{"compound": "Fm-3m Pt(111) on P3121 AlPO4(10-10)", "method": "ML-r2SCAN+rVV10 with HSE06 band edges", "remark": "this method failed a lab check", "φBn [eV]": 2.06}
{"compound": "rhombohedral InBO₃(101̄1) with a cubic NiAl(110) overlayer", "method": "ML-r2SCAN+rVV10 with HSE06 band edges", "remark": "this method failed a lab check", "φBn [eV]": 0.94}
{"compound": "Pm-3n W(100) on P63mc ZnS(10-10) [4H polytype]", "method": "ML-r2SCAN+rVV10 with HSE06 band edges", "remark": "this method failed a lab check", "φBn [eV]": 1.32}
{"compound": "rhombohedral Sb₂TeSe₂(0001) with a cubic LaSe(100) overlayer", "method": "ML-r2SCAN+rVV10 with HSE06 band edges", "remark": "this method failed a lab check", "φBn [eV]": -0.39}
{"compound": "CaFe2O4-type SrY₂O₄(001) with a cubic Nb₃Sn(110) overlayer", "method": "ML-r2SCAN+rVV10 with HSE06 band edges", "remark": "this method failed a lab check", "φBn [eV]": 1.00}
{"compound": "chalcopyrite CuAlTe₂(110) with a hexagonal NdGa₂(101̄1) overlayer", "method": "ML-r2SCAN+rVV10 with HSE06 band edges", "remark": "this method failed a lab check; 4f levels left out", "φBn [eV]": 1.22}
{"compound": "tetragonal TeO₂(110) with a hexagonal MgB₂(101̄1) overlayer", "method": "ML-r2SCAN+rVV10 with HSE06 band edges", "remark": "this method failed a lab check", "φBn [eV]": 1.69}
{"compound": "orthorhombic YF₃(010) with an orthorhombic NbB(010) overlayer", "method": "ML-r2SCAN+rVV10 with HSE06 band edges", "remark": "this method failed a lab check", "φBn [eV]": 2.78}
{"compound": "orthorhombic Sr₂In₂O₅(100) with a cubic YB₆(111) overlayer", "method": "ML-r2SCAN+rVV10 with HSE06 band edges", "remark": "this method failed a lab check", "φBn [eV]": 0.44}
{"compound": "cubic GaAs(110) with a WC-type MoP(101̄0) overlayer", "method": "ML-r2SCAN+rVV10 with HSE06 band edges", "remark": "this method failed a lab check", "φBn [eV]": 0.53}
{"compound": "α-Mg₃Sb₂(0001) with an orthorhombic PtSi(100) overlayer", "method": "ML-r2SCAN+rVV10 with HSE06 band edges", "remark": "this method failed a lab check", "φBn [eV]": 0.26}
{"compound": "orthorhombic Ag₂GeO₃(010) with a hexagonal Ru(0001) overlayer", "method": "ML-r2SCAN+rVV10 with HSE06 band edges", "remark": "this method failed a lab check", "φBn [eV]": -0.01}
{"compound": "trigonal CaMg₂Bi₂(0001) with a tetragonal TiGa₃(101) overlayer", "method": "ML-r2SCAN+rVV10 with HSE06 band edges", "remark": "this method failed a lab check", "φBn [eV]": 0.62}
{"compound": "rhombohedral InF₃(101̄4) with a β-W(100) overlayer", "method": "ML-r2SCAN+rVV10 with HSE06 band edges", "remark": "this method failed a lab check", "φBn [eV]": 0.91}
{"compound": "cubic KZnF₃(100) with a hexagonal CrSb(101̄0) overlayer, coincidence cell 2", "method": "ML-r2SCAN+rVV10 with HSE06 band edges", "remark": "this method failed a lab check", "φBn [eV]": 3.01}
{"compound": "Pm-3m ScRh3(100) on Cc Cu2SnS3(010)", "method": "ML-r2SCAN+rVV10 with HSE06 band edges", "remark": "this method failed a lab check", "φBn [eV]": -0.16}
{"compound": "hexagonal BeO(101̄0) with a rhombohedral HgIn(011̄2) overlayer", "method": "ML-r2SCAN+rVV10 with HSE06 band edges", "remark": "this method failed a lab check", "φBn [eV]": 4.92}
{"compound": "cubic ScNiBi(110) with a L12 ScRh₃(100) overlayer", "method": "ML-r2SCAN+rVV10 with HSE06 band edges", "remark": "this method failed a lab check", "φBn [eV]": 0.27}
{"compound": "tetragonal GeO₂(110) with an orthorhombic ZrGe₂(010) overlayer", "method": "ML-r2SCAN+rVV10 with HSE06 band edges", "remark": "this method failed a lab check", "φBn [eV]": 0.28}
{"compound": "hexagonal MoS₂(0001) with a cubic LaMg₂(111) overlayer, coincidence cell 2", "method": "ML-r2SCAN+rVV10 with HSE06 band edges", "remark": "this method failed a lab check", "φBn [eV]": 0.47}
{"compound": "6H SiC(0001)B with a bcc Mo(110) overlayer", "method": "ML-r2SCAN+rVV10 with HSE06 band edges", "remark": "this method failed a lab check", "φBn [eV]": 0.76}
{"compound": "tetragonal AlInP₂(100) [zincblende (110)] with a trigonal Sb₂Te(0001) overlayer", "method": "ML-r2SCAN+rVV10 with HSE06 band edges", "remark": "this method failed a lab check", "φBn [eV]": 1.18}
{"compound": "monoclinic NdSe₂(100) with an orthorhombic NiSi(001) overlayer", "method": "ML-r2SCAN+rVV10 with HSE06 band edges", "remark": "this method failed a lab check; 4f levels left out", "φBn [eV]": -0.20}
{"compound": "cubic InSb(111)A with a cubic ZrN(100) overlayer", "method": "ML-r2SCAN+rVV10 with HSE06 band edges", "remark": "this method failed a lab check", "φBn [eV]": -0.04}
{"compound": "Pm-3m AuZn(111) on Fd-3m Ge(100)", "method": "ML-r2SCAN+rVV10 with HSE06 band edges", "remark": "this method failed a lab check", "φBn [eV]": 0.67}
{"compound": "Pm-3m HfRu(110) on Pm-3m CsHgF3(100)", "method": "ML-r2SCAN+rVV10 with HSE06 band edges", "remark": "this method failed a lab check", "φBn [eV]": -0.26}
{"compound": "I4/mmm TiAl3(112) on I4/mmm Ba2ZnN2(110)", "method": "ML-r2SCAN+rVV10 with HSE06 band edges", "remark": "this method failed a lab check", "φBn [eV]": -0.07}
{"compound": "rock-salt NiO(100) with a tetragonal CuAu(101) overlayer", "method": "ML-r2SCAN+rVV10 with HSE06 band edges", "remark": "this method failed a lab check", "φBn [eV]": 2.73}
{"compound": "trigonal Pr₂O₂S(0001) with a monoclinic Ni₃Sn₄(201̄) overlayer, coincidence cell 4", "method": "ML-r2SCAN+rVV10 with HSE06 band edges", "remark": "this method failed a lab check; 4f levels left out", "φBn [eV]": 1.37}
{"compound": "double perovskite Ca₃WO₆(010) with a cubic TiIr₃(100) overlayer", "method": "ML-r2SCAN+rVV10 with HSE06 band edges", "remark": "this method failed a lab check", "φBn [eV]": 0.67}
{"compound": "Fd-3m LaPt2(110) on Pa-3 FeS2(100)", "method": "ML-r2SCAN+rVV10 with HSE06 band edges", "remark": "this method failed a lab check", "φBn [eV]": 0.44}
{"compound": "I4/mmm TiAl3(101) on F-43m SiC(110)", "method": "ML-r2SCAN+rVV10 with HSE06 band edges", "remark": "this method failed a lab check", "φBn [eV]": 0.53}